ML estimates for known or invented materials.

Formula  Method  Remark  Electron barrier from the first layer into the second [eV]
junction between CdS1−xTex (x = 0.25) and In0.8125Ga0.1875As0.125P0.875 on GaSb(001)  ML-HSE06+SOC  this method failed a lab check  0.0
junction between In0.4375Ga0.5625As0.625P0.375 and ZnS0.25Se0.4375Te0.3125 on InP(001)  ML-HSE06+SOC  this method failed a lab check  0.5
junction between InxGa1−xN (x = 0.1875) and InxAl1−xN (x = 0.3125) on GaN(0001)  ML-HSE06+SOC  this method failed a lab check  0.3
junction between AlxGa1−xAs (x = 0.125) and In0.5Al0.125Ga0.375As on InAs0.5625P0.4375(110)  ML-HSE06+SOC  this method failed a lab check  0.0
In0.5Al0.3125Ga0.1875As/In0.875Ga0.125P on InP(001)  ML-HSE06+SOC  this method failed a lab check  0.0
junction between Si1−xGex (x = 0.21875) and Si1−xGex (x = 0.0625) on GaAs(110)  ML-HSE06+SOC  this method failed a lab check  -0.1
In0.6875Al0.3125As0.875P0.125/In0.5Ga0.5As on InP(001)  ML-HSE06+SOC  this method failed a lab check  -0.3
junction between InAs and InP1−xSbx (x = 0.5) on In0.9375Al0.0625As0.4375Sb0.5625(001)  ML-HSE06+SOC  this method failed a lab check  0.5
In0.3125Ga0.6875P/In0.0625Ga0.9375As0.8125P0.1875 on Al0.625Ga0.375P(001)  ML-HSE06+SOC  this method failed a lab check  0.0
junction between In0.1875Ga0.8125P0.5Sb0.5 and ZnS1−xSex (x = 0.3125) on ZnS(001)  ML-HSE06+SOC  this method failed a lab check  0.3
In0.125Ga0.875Sb/In0.5Al0.5As on InAs(110)  ML-HSE06+SOC  this method failed a lab check  -0.5
junction between InxGa1−xP (x = 0.375) and MgS1−xSex (x = 0.125) on Si0.375Ge0.625(001)  ML-HSE06+SOC  this method failed a lab check  0.3
InP/MgS on GaAs(110)  ML-HSE06+SOC  this method failed a lab check  0.8
junction between InxGa1−xN (x = 0.125) and MgxZn1−xO (x = 0.375) on ZnO(0001)  ML-HSE06+SOC  this method failed a lab check  0.5
junction between In0.5Ga0.5As0.625P0.375 and Al0.9375Ga0.0625As0.3125Sb0.6875 on InP(001)  ML-HSE06+SOC  this method failed a lab check  0.7
junction between ZnxCd1−xSe (x = 0.1875) and InAs on InAs(001)  ML-HSE06+SOC  this method failed a lab check  -0.4
junction between GaAs1−xSbx (x = 0.125) and MgS on GaAs(001)  ML-HSE06+SOC  this method failed a lab check  0.6
junction between Ge and ZnxCd1−xS (x = 0.4375) on Si(001)  ML-HSE06+SOC  this method failed a lab check  -0.3
junction between GaAs1−xPx (x = 0.375) and Hg0.125Zn0.875S0.0625Se0.9375 on GaAs0.6875Sb0.3125(110)  ML-HSE06+SOC  this method failed a lab check  -0.1
junction between GaAs0.0625P0.8125Sb0.125 and AlxGa1−xP (x = 0.9375) on InP(001)  ML-HSE06+SOC  this method failed a lab check  -0.2
Si0.0625Ge0.9375/Al0.25Ga0.75As0.75Sb0.25 on Si0.6875Ge0.3125(001)  ML-HSE06+SOC  this method failed a lab check  0.1
junction between InxAl1−xP (x = 0.75) and InAs on InP(001)  ML-HSE06+SOC  this method failed a lab check  -0.8
junction between In0.5Al0.1875Ga0.3125As and InxAl1−xAs (x = 0.5) on GaAs(001)  ML-HSE06+SOC  this method failed a lab check  0.3
junction between In0.375Ga0.625As0.5625Sb0.4375 and InAs on GaSb(110)  ML-HSE06+SOC  this method failed a lab check  -0.3
MgS0.75Se0.0625Te0.1875/CdS on GaAs(110)  ML-HSE06+SOC  this method failed a lab check  -1.3
ZnO/Al0.6875Ga0.3125N on GaN(0001)  ML-HSE06+SOC  this method failed a lab check  1.2
junction between AlAs1−xPx (x = 0.4375) and InxGa1−xP (x = 0.25) on GaAs(001)  ML-HSE06+SOC  this method failed a lab check  0.3
junction between Al0.4375Ga0.5625As0.9375Sb0.0625 and MgS1−xSex (x = 0.875) on In0.0625Ga0.9375As(110)  ML-HSE06+SOC  this method failed a lab check  0.0
junction between CdS and In0.875Al0.125As0.125P0.875 on InP(110)  ML-HSE06+SOC  this method failed a lab check  0.3
junction between In0.5Ga0.5As0.9375Sb0.0625 and InP on InP(001)  ML-HSE06+SOC  this method failed a lab check  0.3
junction between InxGa1−xAs (x = 0.8125) and AlxGa1−xSb (x = 0.75) on GaAs(001)  ML-HSE06+SOC  this method failed a lab check  0.6
junction between Cd0.4375Mg0.5625S0.5Se0.5 and Si1−xGex (x = 0.15625) on Ge(110)  ML-HSE06+SOC  this method failed a lab check  -0.1